Task: estimate the ML-DFT-r2SCAN result for YbGa3Co15Cu4 (space group Fddd).
Answer: largest atomic moment 1.96 μB